All results below come from a machine-learned surrogate that estimates what the named method would give; none is a calculation or measurement. Some random noise has been added.

Note that the ML-estimated r2SCAN relaxed work of separation (cost per unit area of detaching the film, with the impurity on the more favourable face) for an interface holding Cr at a dose of 1.0e15 cm^-2 between Cu(001) and rock salt-type TaN(001) (remark: not checked against measurements) is about 3.14 J/m2.
Our ML-estimated r2SCAN estimate of the segregation energy per atom (most stable interface position minus a position inside the semiconductor) for the Ru_i defect at the TiB2/Si(111) interface (remark: an idealized interface) is -2.23 eV.
Evaluating the total association energy (energy released when the vacancy and all dopants come together, all species neutral) for the vacancy-dopant cluster Be2SeV in germanium with ML-estimated HSE06 gives about 3.57 eV.
If you need the relaxed separation work for Ir(111)/delafossite-type PtCoO2(01-12) with 0.42 ML of Al between film and substrate (remark: not checked against measurements), ML-estimated r2SCAN gives about 2.62 J/m2.
The entry for the interface between Mo(110) and Fe2P-type Pd2Si(10-11) containing H at a dose of 1.2e15 cm^-2 (remark: this method has passed no lab check, and failed one on pairs that react) records the ML-estimated r2SCAN+rVV10 relaxed interfacial work of separation as 1.7 J/m2.
Method: ML-estimated HSE06; property: pair binding energy (energy of the isolated neutral defects minus that of the neutral pair); structure: Au at an interstitial site directly beside a single N vacancy in Si3N4 (P63/m); value: about 4.5 eV.
For the neutral-pair binding energy for the As-on-Si substitution with the Ru_Si substitutional defect as its nearest neighbour in SiGe (F-43m), the ML-estimated HSE06 value is about 1.2 eV.
ML-estimated r2SCAN+rVV10 predicts the relaxed work of separation (cost per unit area of detaching the film, with the impurity on the more favourable face) for Rh(001) on orthorhombic perovskite-type CaTiO3(100) with 0.83 ML of N trapped beneath the film (remark: this method failed a lab check: a work of adhesion's change between two substrates) to be about 0.4 J/m2.
The defect-pair binding energy (all species neutral, positive for attraction) that ML-estimated HSE06 assigns to a complex of the Ag_i defect and Te occupying one O site at nearest-neighbour separation in rutile SnO2 is 0.1 eV.
Next is the W(110)/α-cristobalite-type SiO2(101) stack with Mg at a coverage of 0.36 ML between the layers (remark: this method failed a lab check: a work of adhesion's change between two substrates), where ML-estimated r2SCAN+rVV10 puts the interfacial work of separation at 0.6 J/m2.
